Estimated by a model fitted to DFT

Compound  Method  Remark  W_sep [J/m2]
α-Pt2Si(100)/fcc Ag(110) junction  surrogate r2SCAN+rVV10  -  2.54
tetragonal Mo5Si3(110)/hexagonal Tc(0001) junction  surrogate r2SCAN+rVV10  -  4.97
Im-3m W(110) on I-42d AgAlS2(110)  surrogate r2SCAN+rVV10  this method failed a lab check: work of separation  2.18
δ-NbN(100)/cubic TbNiSb(100) junction  surrogate r2SCAN+rVV10  this method failed a lab check: work of separation  1.87
film of Ti(0001) on Co-terminated CoSi(111)  surrogate r2SCAN+rVV10  this method has passed no lab check, and failed one on pairs that react  4.57
P42/nmc HfO2(100) on R-3c Ga2O3(01-12)  surrogate r2SCAN+rVV10  -  2.15
film of Zr(0001) on LiCl(001)  surrogate r2SCAN+rVV10  this method failed a lab check: a work of adhesion's change between two substrates  0.52
film of Fe(110) on WO3(−101)  surrogate r2SCAN+rVV10  this method failed a lab check: a work of adhesion's change between two substrates  1.31
Fm-3m Ca(100) on P63/mmc PtSn(10-10)  surrogate r2SCAN+rVV10  -  2.01
fcc Au(111)/marcasite-type NiSb2(110) junction  surrogate r2SCAN+rVV10  -  1.96
hexagonal Sr(10-10)/orthorhombic NiGe(011) junction  surrogate r2SCAN+rVV10  -  2.22
trigonal SrZn2As2(10-11)/hexagonal Li3As(10-10) junction  surrogate r2SCAN+rVV10  -  0.67
orthorhombic GeS(100)/tetragonal SnO2(101) junction  surrogate r2SCAN+rVV10  -  0.68
CsCl-type NdZn(100)/c-BN(110) junction  surrogate r2SCAN+rVV10  this method failed a lab check: work of separation  1.66
tetragonal AgLaOS(102)/orthorhombic Sb2Se3(100) junction  surrogate r2SCAN+rVV10  -  0.62
L21 Co2MnAl(111)/TaN(10-10) (P-6m2) junction  surrogate r2SCAN+rVV10  -  3.41
orthorhombic KNbO3(010)/antifluorite Na2O(110) junction  surrogate r2SCAN+rVV10  -  1.63
Pm-3n Nb3Au(100) on C2221 Y3TaO7(010)  surrogate r2SCAN+rVV10  this method failed a lab check: work of separation  1.89
P63/mmc BN(0001) on P-3m1 CaI2(0001)  surrogate r2SCAN+rVV10  -  0.2
P42/mnm SnO2(100) on Pna21 MgSiN2(100)  surrogate r2SCAN+rVV10  -  2.5
hexagonal Ti2InN(0001)/C15 HfMo2(100) junction  surrogate r2SCAN+rVV10  -  4.48
Fm-3m Ba2MgWO6(110) on Pnma LaGaO3(001)  surrogate r2SCAN+rVV10  -  1.12
D0a TaNi3(001)/hexagonal Hf(10-11) junction  surrogate r2SCAN+rVV10  -  4.55
cubic BaSnO3(100)/monoclinic Gd3BiO3(100) junction  surrogate r2SCAN+rVV10  -  1.73